BO2 in R-3m
functional: ML-r2SCAN+U+rVV10 shifted to the HSE06 gap
predicted onset above band gap: 0.53 eV

BaMn8Ge7Rh16 in Cmmm
functional: ML-DFT-r2SCAN
largest spin moment within a sphere: 4.0 μB

Sc2PdMgO6 in R-3
functional: ML-r2SCAN+U
bulk over shear modulus: 2.0

BeMg3Ba4S8 in I-4m2
functional: ML-r2SCAN+rVV10
cohesive energy: 4.7 eV/atom